# Predictions of a model fitted to DFT for real and hypothetical materials (not simulated directly)

Task: estimate the ML-r2SCAN + SOC result for Na2 O6 Sr1 Zr2 (No. 12).
Answer: α (VB spin splitting) 0.000 eV Å

Q: What does ML-r2SCAN + SOC give for Au2 Cl1 Rb3 (No. 123)?
A: The α (VB spin splitting) is 0.000 eV Å.

Task: estimate the ML-r2SCAN + SOC result for Br3 Cu1 K2 (No. 15).
Answer: α (VB spin splitting) 0.000 eV Å

Task: estimate the ML-r2SCAN + SOC result for Cs2 Sb1 Tl1 (No. 11).
Answer: α (VB spin splitting) 0.000 eV Å

Q: What does ML-r2SCAN + SOC give for Ba1 Cl4 Zn1 (No. 140)?
A: The α (VB spin splitting) is 0.000 eV Å.

Task: estimate the ML-r2SCAN + SOC result for Ag2 Ca1 S2 Se2 Si1 (No. 5).
Answer: α (VB spin splitting) 0.082 eV Å

Task: estimate the ML-r2SCAN + SOC result for C38H32O4Si4 (P-1).
Answer: α (VB spin splitting) 0.000 eV Å

Task: estimate the ML-r2SCAN + SOC result for Cs1 F6 Pa1 (No. 148).
Answer: α (VB spin splitting) 0.000 eV Å

Q: What does ML-r2SCAN + SOC give for Cs3LaF6 (P21/c)?
A: The α (VB spin splitting) is 0.000 eV Å.

Q: What does ML-r2SCAN + SOC give for Ag2 Ge1 Hg1 S4 (No. 82)?
A: The α (VB spin splitting) is 0.176 eV Å.

Task: estimate the ML-r2SCAN + SOC result for Y3BiS6 (Cmc21).
Answer: α (VB spin splitting) 0.088 eV Å

Task: estimate the ML-r2SCAN + SOC result for CaZnSb (C2/m).
Answer: α (VB spin splitting) 0.000 eV Å

Task: estimate the ML-r2SCAN + SOC result for Na3 S6 Sc2 Tl1 (No. 12).
Answer: α (VB spin splitting) 0.000 eV Å

Q: What does ML-r2SCAN + SOC give for Cs1 H3 K2 (No. 164)?
A: The α (VB spin splitting) is 0.000 eV Å.

Q: What does ML-r2SCAN + SOC give for F6 In1 Mg1 Na1 (No. 102)?
A: The α (VB spin splitting) is 0.051 eV Å.

Q: What does ML-r2SCAN + SOC give for MgScLaO4 (Cmcm)?
A: The α (VB spin splitting) is 0.000 eV Å.